Machine-learning estimates, not calculations

estimated r2SCAN gives vacancy-mediated Cd_Al (V_Al partner), q = -3 in θ-Al2O3 a hopping barrier for long-range diffusion of 2.45 eV.

ML-predicted HSE06 gives the Pd_Si-Sb_Si pair in diamond cubic Si [Fd-3m] (remark: shallow levels aren't counted) a transition level above valence band (0/-1) of 1.01 eV.

ML-estimated HSE06 predicts that a B_Hf substitution next to substitutional Se on the O sublattice in m-HfO2 (remark: shallow levels aren't counted) has a ε(-2/-3) measured down from the conduction band edge of 0.24 eV.

surrogate HSE06 gives P substituting for In next to Si at a site normally held by O in crystalline InGaZnO4, with Ga and Zn ordered in rows (remark: shallow levels aren't counted) a +8/+6 charge-state transition energy above the VBM of 0.57 eV.

surrogate HSE06 gives a single Ag atom replacing Si and Ge occupying one Si site on neighbouring sites in β-Si3N4 (remark: shallow levels aren't counted) a E(+1/0) − E_VBM of 0.08 eV.

ML-HSE06 gives W in place of one Ge atom paired with a N interstitial in diamond-cubic Ge a fixed-charge binding energy for W_Ge(+1) + N_i(0) → W_Ge–N_i(+1) of 1.33 eV.

ML-HSE06 gives the As_N-Ca_B complex in hexagonal BN a fixed-charge binding energy (q = +3) of 3.38 eV.

surrogate HSE06 predicts that Ga on the Al sublattice next to an extra O atom between lattice sites in wurtzite AlN [P63mc] has a charge-conserving binding energy for Ga_Al(0) + O_i(-2) → Ga_Al–O_i(-2) of 0.05 eV.

ML-HSE06 predicts that C occupying one O site next to Ti on the Zr sublattice in Hf0.5Zr0.5O2 in hafnia's polar orthorhombic form, with Hf and Zr in alternate (001) planes has an energy gain upon C_O(-2) + Ti_Zr(0) → C_O–Ti_Zr(-2) of 0.66 eV.

ML-predicted HSE06 predicts that the Sb-on-Sc substitution directly beside Mo substituting for Sc in bixbyite Sc2O3 has a binding energy of the neutral pair of 0.36 eV.

estimated HSE06 gives a Ni interstitial beside Ti substituting for Ga in CuAu-I ordered InGaAs2 (an ordered alloy) a binding energy (positive if they attract) (Fermi level at the valence band's top) of -0.09 eV.

ML-HSE06 gives Ag on Be's site next to As on O's site in wurtzite BeO a binding energy (positive if they attract) (between neutral defects) of 2.23 eV.

ML-estimated HSE06 gives Ga on F's site next to a vacancy of Ca in fluorite CaF2 (remark: shallow levels aren't counted) a -2/-3 charge-state transition energy above the VBM of 7.09 eV.

ML-predicted HSE06 predicts that As on the O site next to Na substituting for Si in orthorhombic Si2N2O has a binding energy, neutral complex from neutral partners of 4.05 eV.

surrogate HSE06 gives interstitial Cu as a nearest neighbour of the Sn monovacancy in rutile SnO2 (remark: shallow levels aren't counted) a ε(+2/+1) referenced to the valence band edge of 0.55 eV.

ML-estimated HSE06 predicts that interstitial gallium beside a scandium atom occupying a gallium site in β-Ga2O3 (remark: shallow levels aren't counted) has a thermodynamic charge transition level (+3/+1) from the valence band of 3.64 eV.